Calculated results with some random noise added

We ran approximate r2SCAN on diffusing In interstitials carrying total charge +3 in TiO2 [P42/mnm] (rutile) (remark: In r2SCAN a form with the displaced host atom further from the guest, or the host further rearranged, lies up to 0.5 eV below the lowest compact form) and found that its migration barrier (in all three dimensions) is 0.75 eV.